Estimates, from a fitted model

For each compound: ML-estimated static dielectric constant ε_s; ML-estimated formation enthalpy [eV/atom]
Sr₀.₀₈Ba₁.₉₂YbNbCe₀.₀₁₈O₆.₀₄ 35 -3.5
GePb4Br4O4 24 -1.3
KMgB₃O₆ 5.5 -2.8
thallium lithium chloride Tl₀.₈₅Li₀.₁₅Cl 24 -1.2
CrPMn2O7 9 -2.3
Sr3NiO4 14 -2.6
SmGeTaO₆ 24 -3.0
LiNd₃Te₃Cl₄ 15 -2.1
trisodium vanadate (Na₃VO₄) 6.9 -2.3
Sc2CoGeO6 15 -2.8
tetragonal indium telluride InTe₂ (I4₁22, No. 98) 25 -0.29
La1.24Y0.76O3 19 -3.8
lead titanium zirconium sulfide PbTi₀.₇₈Zr₀.₂₂S₃ 80 -1.1
Mg0.84Ni0.16O 9 -2.8
Sr₂CaGe₂O₇ 10 -2.8
Ca4GdSm3O10 (Cm) 20 -3.6